Please note that all values here are machine-learned estimates of the indicated method's results, not actual calculations or measurements. Some random noise has been added.

Q: What is the ML-estimated r2SCAN+rVV10 relaxed separation work for the Cu3Au(111)/Al-terminated Ti2AlN(0001) boundary decorated with 3.0 H atoms per square nanometre (remark: this method has passed no lab check, and failed one on pairs that react)? A: 2.8 J/m^2.
For reference, the ML-estimated r2SCAN+rVV10 relaxed film-substrate work of separation for Y2O3(110) covered first with an amount of B equivalent to 0.42 ML and then with V(110) (remark: this method failed a lab check: a work of adhesion's change between two substrates) is about 2.0 J/m^2.
According to ML-estimated r2SCAN, the interfacial work of separation (both surfaces relaxed, impurity retained by the one that binds it more strongly) for Bi(0001) bonded to Sc2O3(110) with 3.7 atoms/nm² of B in between (remark: not checked against measurements) equals 0.17 J/m^2.
With ML-estimated r2SCAN+rVV10, the relaxed adhesion energy (work per area to split the interface, minimized over which surface keeps the impurity) for the interface between CuAu(101) and YB6(111) containing H impurities at 2.6e14 cm⁻² (remark: this method has passed no lab check, and failed one on pairs that react) is 1.81 J/m^2.
For the Mo(110)/TaN-terminated Ta2N(11-21) interface with B at 10.8 atoms per nm² (remark: this method has passed no lab check, and failed one on pairs that react), the ML-estimated r2SCAN+rVV10 work of separation (relaxed, with the impurity staying on whichever surface gives the lower energy) is 4.98 J/m^2.
The impurity-modified work of separation for the In(101)/N-terminated tungsten carbide-structured TaN(0001) stack with Cl at 0.43 monolayer coverage between the layers (remark: this method has passed no lab check, and failed one on pairs that react), according to ML-estimated r2SCAN+rVV10, is 1.7 J/m^2.
